The following values are all machine-learning estimates of the named functional's results, rather than calculations or measurements. Some random noise has been added.

In the case of the Cu (111)/RhSi (001) stack with 4.6e14 atoms/cm² of Cl between the layers (remark: this method has passed no lab check, and failed one on pairs that react), the work of separation from ML-estimated r2SCAN+rVV10 is about 0.86 J m⁻².
Note that the ML-estimated DFT-r2SCAN relaxed film-substrate work of separation for B-terminated W<sub>2</sub>B (001) covered first with a sheet density of 7.6e14 Cr atoms per cm² and then with Au (111) (remark: not checked against measurements) is 2.81 J m⁻².
Evaluating the separation energy per unit area (after relaxation, impurity kept on the side that minimizes the energy) for Pd (111) in contact with RuO<sub>2</sub> (110) across an interface containing Zr at 1/2 monolayer coverage (remark: not checked against measurements) with ML-estimated DFT-r2SCAN gives about 2.3 J m⁻².
Evaluating the work of separation (relaxed separated slabs minus the joined interface, per unit area, with the impurity on its preferred side) for Au (001) on VB (111) with B at 7.6 atoms per nm² trapped beneath the film (remark: not checked against measurements) with ML-estimated DFT-r2SCAN gives 2.44 J m⁻².
The relaxed adhesion energy (work per area to split the interface, minimized over which surface keeps the impurity) obtained with ML-estimated DFT-r2SCAN for a layer of Ir (001) on a substrate of corundum-type Al<sub>2</sub>O<sub>3</sub> (0001) with 1.2e15 C atoms per square centimetre sandwiched between them (remark: not checked against measurements) is 0.7 J m⁻².
The short answer is that the ML-estimated r2SCAN+rVV10 impurity-modified work of separation for the CuPd (110)/PdCoO<sub>2</sub> (01-12) interface after the addition of 5.8e14 Si atoms per square centimetre (remark: this method has passed no lab check, and failed one on pairs that react) is 2.4 J m⁻².
The predicted work of separation for the interface between Re (0001) and Hf-terminated SrHfO<sub>3</sub> (010) containing C at 0.60 monolayer coverage (remark: this method failed a lab check: a work of adhesion's change between two substrates), using ML-estimated r2SCAN+rVV10, is about 1.23 J m⁻².
The relaxed film-substrate work of separation for the NiAl (110)/LaScO<sub>3</sub> (100) junction incorporating 7.7e14 N atoms per square centimetre (remark: this method failed a lab check: a work of adhesion's change between two substrates), according to ML-estimated r2SCAN+rVV10, is 2.1 J m⁻².
Within ML-estimated r2SCAN+rVV10, the film-substrate work of separation (including relaxation, with the impurity remaining on the surface where it is more stable) for Sb (0001) on La<sub>2</sub>O<sub>3</sub> (0001) with 5.0e14 atoms/cm² of O trapped beneath the film (remark: this method failed a lab check: a work of adhesion's change between two substrates) comes to 1.1 J m⁻².
The ML-estimated DFT-r2SCAN interfacial work of separation for the Ag (001)-on-WSi<sub>2</sub> (001) interface carrying B at 10.8 atoms per nm² (remark: not checked against measurements) is 1.1 J m⁻².
For the interface between Rh (111) and OsO<sub>2</sub> (101) containing 1.0e15 atoms/cm² of C (remark: not checked against measurements), ML-estimated DFT-r2SCAN gives the relaxed work of adhesion as 1.9 J m⁻².
System: the interface between Pt (111) and WO<sub>3</sub> (001) containing F impurities at 3.7e14 cm⁻² (remark: not checked against measurements); functional: ML-estimated DFT-r2SCAN; work of separation (relaxed, with the impurity staying on whichever surface gives the lower energy): 0.7 J m⁻².
Checked the ML-estimated DFT-r2SCAN relaxed work of separation (cost per unit area of detaching the film, with the impurity on the more favourable face) for the Os (0001)/B-terminated NbB<sub>2</sub> (0001) junction incorporating C impurities at 8.6e14 cm⁻² (remark: not checked against measurements) and got 2.4 J m⁻².
The ML-estimated DFT-r2SCAN separation energy per unit area (after relaxation, impurity kept on the side that minimizes the energy) for the Ag (111)/TaN-terminated Ta<sub>2</sub>N (11-21) interface after the addition of a sheet density of 1.2e15 S atoms per cm² (remark: not checked against measurements) is 0.2 J m⁻².
The table lists the ML-estimated DFT-r2SCAN relaxed separation energy per unit area for Sn (100) bonded to β-silicon nitride-type Si<sub>3</sub>N<sub>4</sub> (0001) with a sheet density of 2.7e14 O atoms per cm² in between (remark: not checked against measurements) as about 0.8 J m⁻².
